Estimates for ideal, clean interfaces

At the estimated r2SCAN+rVV10 level, Pm-3m Cu3Au(110) on Cmcm ZrSi2(021) shows a work of separation of 2.78 J/m². At the estimated r2SCAN+rVV10 level, the tetragonal Hf2Ge(101)/cubic YMg(110) interface shows a work of separation of 2.35 J/m². According to estimated r2SCAN+rVV10, the tetragonal Gd2BiO2(001)/tetragonal bismuth oxyiodide (001) interface (remark: this method failed a lab check: work of separation) has a work of separation of 1.58 J/m². At the estimated r2SCAN+rVV10 level, the orthorhombic platinum digermanide (101)/cubic silver iodide (110) interface (remark: this method failed a lab check: work of separation) shows a work of separation of 0.67 J/m². According to estimated r2SCAN+rVV10, Pm-3m LuMg(100) on P4/nmm SrTiN2(001) (remark: this method failed a lab check: work of separation) has a work of separation of 2.22 J/m². At the estimated r2SCAN+rVV10 level, the cubic cadmium telluride (100)/monoclinic magnesium tungstate (11-1) interface shows a work of separation of 0.36 J/m². At the estimated r2SCAN+rVV10 level, P2/c ZnWO4(010) on Aea2 Si2CN4(100) shows a work of separation of 1.47 J/m². At the estimated r2SCAN+rVV10 level, the tetragonal Pd4Se(001)/cubic carbon(100) interface (remark: this method failed a lab check: work of separation) shows a work of separation of 3.4 J/m². At the estimated r2SCAN+rVV10 level, the cubic TbMg(111)/orthorhombic nickel diantimonide (010) interface shows a work of separation of 2.47 J/m². At the estimated r2SCAN+rVV10 level, P6/mmm TaB2(0001) on P42/mnm NiF2(101) (remark: this method failed a lab check: work of separation) shows a work of separation of 1.55 J/m². At the estimated r2SCAN+rVV10 level, the rhombohedral trinickel diselenide (01-12)/orthorhombic nickel monosilicide (111) interface shows a work of separation of 1.38 J/m². According to estimated r2SCAN+rVV10, Cu3Au(111) on Mo-ended MoB2(0001) (rhombohedral MoB2 structure) (remark: this method has passed no lab check, and failed one on pairs that react) has a work of separation of 3.82 J/m². At the estimated r2SCAN+rVV10 level, F-43m NbFeSb(110) on I4/mmm Tb2O2Te(103) shows a work of separation of 1.35 J/m². At the estimated r2SCAN+rVV10 level, the orthorhombic titanium monoboride (001)/cubic mercury polonide (100) interface shows a work of separation of 2.76 J/m². At the estimated r2SCAN+rVV10 level, the tetragonal tungsten monoboride (001)/cubic sodium fluoride (100) interface (remark: this method failed a lab check: work of separation) shows a work of separation of 0.71 J/m². According to estimated r2SCAN+rVV10, I-42d CuBS2(103) on Fddd RuAl2(111) has a work of separation of 1.93 J/m². According to estimated r2SCAN+rVV10, the cubic CoGa(111)/cubic diiridium phosphide (111) interface has a work of separation of 5.11 J/m². At the estimated r2SCAN+rVV10 level, the cubic Mo3Ge(110)/trigonal silica(01-11) interface (remark: this method failed a lab check: work of separation) shows a work of separation of 2.59 J/m². At the estimated r2SCAN+rVV10 level, strontium fluoride (110) covered by CuPd(110) (remark: this method failed a lab check: a work of adhesion's change between two substrates) shows a work of separation of 0.56 J/m². At the estimated r2SCAN+rVV10 level, the cubic LuMg(110)/cubic NdHg(110) interface shows a work of separation of 2.21 J/m². According to estimated r2SCAN+rVV10, Fm-3m Cu(100) on I-4 ZnGa2Se4(100) (remark: this method failed a lab check: work of separation) has a work of separation of 0.96 J/m². At the estimated r2SCAN+rVV10 level, the hexagonal CoSn(10-10)/cubic ThRh3(100) interface shows a work of separation of 3.94 J/m². At the estimated r2SCAN+rVV10 level, Pt(111) on TaN(10−11) (ε-TaN structure) (remark: this method has passed no lab check, and failed one on pairs that react) shows a work of separation of 4 J/m². According to estimated r2SCAN+rVV10, the tetragonal zinc gallium telluride (100)/tetragonal lanthanum oxybromide (001) interface has a work of separation of 0.18 J/m².